Surrogate-model predictions

ML-estimated r2SCAN+rVV10 run on P63mc InN(10-10) on Cmce LaOS(110) finished: interfacial work of separation = 1.37 J/m^2
ML-estimated r2SCAN+rVV10 run on V₅Si₃(110) on LaRh₂(110) finished: interfacial work of separation = 4.18 J/m^2
ML-estimated r2SCAN+rVV10 run on Au(110) on BaWO₄(101) (remark: this method failed a lab check: work of separation) finished: interfacial work of separation = 0.49 J/m^2
ML-estimated r2SCAN+rVV10 run on Pnma YF3(010) on P-3m1 Tm2O2S(01-11) finished: interfacial work of separation = 0.71 J/m^2
ML-estimated r2SCAN+rVV10 run on NdPt₂(100) on LaCuOSe(102) (remark: this method failed a lab check: work of separation) finished: interfacial work of separation = 1.67 J/m^2
ML-estimated r2SCAN+rVV10 run on LaGa₂(101̄2) on ScSi(010) finished: interfacial work of separation = 1.79 J/m^2
ML-estimated r2SCAN+rVV10 run on TiW(100) [bcc (100)] on YPt₂(111) finished: interfacial work of separation = 4.2 J/m^2
ML-estimated r2SCAN+rVV10 run on CoGa₃(001) on Hf(101̄1) finished: interfacial work of separation = 3.78 J/m^2